Machine-learning estimates, not calculations

| Compound | Functional | Remark | Ideal work of separation (W_sep) [J m⁻²] |
|---|---|---|---|
| cubic LaRu2(100) grown on rhombohedral KLaO2(10-14) | surrogate r2SCAN+rVV10 | this method failed a lab check: work of separation | 1.63 |
| hexagonal Ti(0001) grown on cubic Ti2C(100) | surrogate r2SCAN+rVV10 | - | 3.73 |